README: all listed values are machine-learned estimates of what the stated method would give and should not be cited as calculations or measurements. Some random noise has been added.

Property: binding energy (positive if they attract) (between neutral defects); system: Bi on O's site next to interstitial Nb in monoclinic HfO2 (P21/c); ML-estimated HSE value: 2.58 eV.
This section concerns Fe on Ga's site next to interstitial Sc in zinc-blende GaSb (F-43m), whose pair binding energy (positive means attraction) for neutral pair from neutral constituents in ML-estimated HSE is 1.3 eV.
Here the binding energy of the complex (isolated defects minus complex) for neutral defects for the Ag–Cl complex (Ag_Ga–Cl_As) in CuAu-I ordered As₂GaIn (alloy with ordered site occupancy) is given by ML-estimated HSE as about 1.9 eV.
Evaluating the E_bind (> 0 is attractive) for neutral pair from neutral constituents for a complex of Y replacing Si and Cu at an interstitial site in alpha-quartz O2Si with ML-estimated HSE gives 6.52 eV.
For a system consisting of single-layer MoS2 containing a single Cl adatom and Sb at a site normally held by S as nearest neighbours (remark: all defects neutral), the ML-estimated HSE binding energy is 0.9 eV.
The E_bind (positive if bound) for neutral pair from neutral constituents for interstitial F next to interstitial Pd in 2H-WSe2 (P63/mmc), according to ML-estimated HSE, is 0.9 eV.
With the ML-estimated HSE functional, the association energy for neutral defects (positive means attraction) for Pt on Si's site next to interstitial Co in ZrSiO4 (I41/amd) works out to about 5.37 eV.
The ML-estimated HSE result for the binding energy of the complex (isolated defects minus complex) for neutral pair from neutral constituents of Nb on Zn's site next to interstitial Hf in ZnTe (F-43m) is about 1.46 eV.
Q: What is the ML-estimated HSE pair binding energy (energy cost of separating the pair) for neutral pair from neutral constituents for Te on S's site next to interstitial Co in zinc-blende ZnS (F-43m)? A: 0.6 eV.
The ML-estimated HSE data give the binding energy Eb for neutral defects (positive means attraction) for the Mg_In-Ta_In complex in indium monophosphide as 1.7 eV.
